These calculated values have been blurred a little, so none is exact

Task: estimate the approximate DFT (r2SCAN) result for boron interstitial migration in bcc Nb.
Answer: migration barrier (in all three dimensions) 0.77 eV

Task: estimate the approximate hybrid DFT (HSE06) result for vanadium interstitial migration in bixbyite Sc2O3 (doubly positive, unpaired electrons: 3).
Answer: migration barrier (in all three dimensions) 2.38 eV